# Approximate values from a learned model for real and hypothetical materials (not first-principles results)

## ZrCu3 (Pmmn)
ML-r²SCAN results
unscreened plasma energy of the conduction electrons: 4.18 eV